Surrogate-model predictions

Task: estimate the surrogate HSE06 result for a nearest-neighbor pair of Nb substituting for Hf and substitutional Nb on the Hf sublattice in monoclinic HfO2 [P21/c] (remark: shallow levels aren't counted).
Answer: -1/-2 level relative to the VBM 4.8 eV